Estimates from a network trained on simulations for known or invented materials (not calculations):

| Formula | Symmetry | Theory | Remark | Result |
|---|---|---|---|---|
| Fe–Ti–B metallic glass (75 at.% Fe, 12 at.% Ti and 13 at.% B) | - | ML-r2SCAN meta-GGA | a learned potential made the glass; the modulus is about 15% above a fully relaxed glass's | modulus of elasticity 148 GPa |
| Sc3LaZr4 | #73 | ML-r2SCAN meta-GGA | - | formation energy per atom 0.1 eV atom⁻¹ |